Machine-learning estimates, not calculations

LaGa2(0001) covered by tetragonal MoO2(100) by ML-r2SCAN+rVV10 => separation work 2.7 J/m2